A fitted model's guesses for materials that may not exist (not calculations).

crystal; space group; case; method; remark; result
Ca3 N3 V1; Cmcm; substitutional C on the N site; ML-HSE; further charges may be stable; E(0/+) - E_VBM 0.09 eV
Ba3 Pd1 Sb2; Pnma; -; ML-r²SCAN; -; electron effective mass 0.73 m_0
K18Ta2Sn3S20; R-3; -; ML-r2SCAN+rVV10; -; effective hole mass 15.8 m_0
Co1 Mn3 Pa2; C2; -; ML-r²SCAN; -; formation enthalpy -0.06 eV/atom
gallium-indium-tellurium-selenium glass (12 at.% Ga, 9 at.% In, 11 at.% Te and 68 at.% Se); -; -; ML-r2SCAN+rVV10; a learned potential made the glass; formation energy -0.25 eV/atom
Si18.8La17.4O63.8 glass; -; -; ML-HSE; a learned potential made the glass; estimated E_gap (incl. tail states) 5.73 eV
Cu2 O4 Sn1; I4/mmm; vacancy-mediated O self-diffusion, ion charge: -2, path: the easiest; ML-HSE06 on a learned potential's paths; -; activation barrier for hopping 0.80 eV
SrPtBr6; C2/c; -; ML-r2SCAN+rVV10; -; formation enthalpy -1.11 eV/atom
Ca0.5Pb0.5Zr0.75Sn0.25O3/YLuO3 on Ba0.5Ca0.5ZrO3(001); -; -; an ML model of a dielectric-dependent hybrid + spin-orbit coupling; this method failed a lab check; conduction band discontinuity ΔEc (positive if higher in the second layer) 1.51 eV
WB2 on AlGaSb2(110); -; -; ML-r2SCAN with HSE06 band edges; this method failed a lab check; Schottky barrier to the conduction band 0.26 eV
Pt3 Sm1 Zn2; P6/mmm; -; ML-r²SCAN; without LO-TO splitting; highest-frequency Γ mode without LO–TO splitting 259 cm^-1
iron-cobalt-phosphorus glass (79 at.% Fe, 16 at.% Co and 5 at.% P); -; -; ML-r²SCAN; a learned potential made the glass; mass density 7.67 g/cm³
cobalt-zirconium-boron glass (63 at.% Co, 25 at.% Zr and 12 at.% B); -; -; ML-r²SCAN; a learned potential made the glass; formation energy -0.11 eV/atom
Ni3Sb/AlGaN2 (10-10) contact; -; -; ML-r2SCAN with HSE06 band edges; this method failed a lab check; Schottky barrier to the conduction band 2.05 eV
Cs2 F4 Zn1; Fd-3m; -; ML-GGA-PBEsol; -; K0 35.5 GPa
P in Pd at 650 K; -; -; ML-r²SCAN; -; segregation free energy at grain boundaries (ΔF_seg) -1.28 eV
Ag3 S4 Ta1; P-43m; substitutional W on the Ta site; ML-r2SCAN+rVV10 with HSE06 band edges; further charges may be stable; E(0/+) - E_VBM 1.23 eV
P4/nmm ZrS(001) on Cmc21 BaZnF4(010); -; -; ML-r2SCAN+rVV10 with HSE06 band edges; this method failed a lab check; Schottky barrier to the conduction band 0.72 eV
Ba8 Ge8 Ni1 Pt7; R3; -; ML-r²SCAN; -; modulus of rigidity (G) 25.5 GPa
ScPdAl; P-62m; -; ML-r²SCAN; -; bulk resistivity at room temperature 40.7 uOhm cm
Th3P4-type Nd3Se4; -; -; ML-r²SCAN; -; formation enthalpy -2.14 eV/atom
bismuth-yttrium-selenium glass (42 at.% Bi, 4 at.% Y and 54 at.% Se); -; -; ML-r2SCAN with HSE06's shift; "a learned potential made the glass; this method failed a lab check"; estimated Tauc band gap 1.33 eV
Bi1 Rb5 Se5; C2/m; -; ML-r²SCAN; -; formation enthalpy -1.03 eV/atom
vanadium nitride (100)/praseodymium oxytelluride (103); -; -; ML-r2SCAN+rVV10 with HSE06 band edges; "this method failed a lab check; 4f levels left out"; Schottky barrier to the conduction band 1.14 eV